Surrogate-model predictions

{"compound": "Pm-3n Nb3Pt(110) on R-3c Al2O3(01-12)", "method": "ML-r²SCAN+rVV10", "remark": "this method failed a lab check: work of separation", "work of separation [J/m²]": 2.05}
{"compound": "Au(111)/Mo2B(101) interface", "method": "ML-r²SCAN+rVV10", "remark": "this method has passed no lab check, and failed one on pairs that react", "work of separation [J/m²]": 3.2}
{"compound": "tetragonal Hf3Ge(100) grown on orthorhombic IrGe(011)", "method": "ML-r²SCAN+rVV10", "work of separation [J/m²]": 4.21}
{"compound": "rhombohedral KYS2(0001) grown on cubic Rb2PbCl6(111)", "method": "ML-r²SCAN+rVV10", "work of separation [J/m²]": 0.45}
{"compound": "cubic Ni3Ge(100) grown on cubic MgAl2O4(100)", "method": "ML-r²SCAN+rVV10", "remark": "this method failed a lab check: work of separation", "work of separation [J/m²]": 1.97}
{"compound": "orthorhombic Rb2Se3(110) grown on rhombohedral KHoS2(0001)", "method": "ML-r²SCAN+rVV10", "work of separation [J/m²]": 0.5}
{"compound": "Pnma Co2Si(101) on P63/mcm Y5Ge3(0001)", "method": "ML-r²SCAN+rVV10", "work of separation [J/m²]": 3.15}
{"compound": "Al(001) on W5Si3(101) (W5Si3 structure)", "method": "ML-r²SCAN+rVV10", "remark": "this method has passed no lab check, and failed one on pairs that react", "work of separation [J/m²]": 3.24}
{"compound": "P63/mmc Ti2GaC(0001) on P4/mbm Ta3B2(100)", "method": "ML-r²SCAN+rVV10", "work of separation [J/m²]": 4.55}
{"compound": "Pnma Pd3B(001) on P3221 SiO2(10-10)", "method": "ML-r²SCAN+rVV10", "remark": "this method failed a lab check: work of separation", "work of separation [J/m²]": 1.85}
{"compound": "cubic BaZrO3(100) grown on cubic GeTe(111)", "method": "ML-r²SCAN+rVV10", "work of separation [J/m²]": 0.76}
{"compound": "cubic Ti2C(100) grown on hexagonal Ru(10-10)", "method": "ML-r²SCAN+rVV10", "work of separation [J/m²]": 4.54}
{"compound": "Pm-3n V3Ge(110) on R-3m YOF(0001)", "method": "ML-r²SCAN+rVV10", "remark": "this method failed a lab check: work of separation", "work of separation [J/m²]": 0.98}
{"compound": "Fm-3m InTe(100) on P-6m2 NbN(10-10)", "method": "ML-r²SCAN+rVV10", "work of separation [J/m²]": 0.63}
{"compound": "hexagonal YCuO2(11-22) grown on orthorhombic PbZrO3(001)", "method": "ML-r²SCAN+rVV10", "work of separation [J/m²]": 1.44}
{"compound": "hexagonal TaGe2(10-10) grown on cubic Ni3Si(110)", "method": "ML-r²SCAN+rVV10", "work of separation [J/m²]": 4.44}
{"compound": "P63/mmc Zr(10-11) on Fm-3m Ag(100)", "method": "ML-r²SCAN+rVV10", "work of separation [J/m²]": 2.85}
{"compound": "tetragonal TaNi2(001) grown on tetragonal RbN3(101)", "method": "ML-r²SCAN+rVV10", "remark": "this method failed a lab check: work of separation", "work of separation [J/m²]": 0.67}
{"compound": "orthorhombic W2C(101) grown on tetragonal TbAsO4(100)", "method": "ML-r²SCAN+rVV10", "remark": "this method failed a lab check: work of separation", "work of separation [J/m²]": 1.78}
{"compound": "tetragonal Ta2Ni(211) grown on cubic LaB6(111)", "method": "ML-r²SCAN+rVV10", "work of separation [J/m²]": 3.53}
{"compound": "Pnma SrHfO3(010) on Pm-3m CsPbCl3(100)", "method": "ML-r²SCAN+rVV10", "work of separation [J/m²]": 1.14}
{"compound": "F-43m ZnSe(110) on Fm-3m NaF(100)", "method": "ML-r²SCAN+rVV10", "work of separation [J/m²]": 0.2}
{"compound": "tetragonal Zr9S2(001) grown on tetragonal Ba2OTe(001)", "method": "ML-r²SCAN+rVV10", "remark": "this method failed a lab check: work of separation", "work of separation [J/m²]": 1}
{"compound": "tetragonal TiAl3(112) grown on hexagonal Hf(10-10)", "method": "ML-r²SCAN+rVV10", "work of separation [J/m²]": 3.48}